ML-r2SCAN+rVV10 and r2SCAN gives BaGeSe2 (Pmc21) a maximum shear piezoelectric response d_shear of 9.2 pC/N.
ML-r2SCAN+rVV10 and r2SCAN predicts that Cs2NiSe16 (P-4b2) has a maximum shear piezoelectric response d_shear of 20.8 pC/N.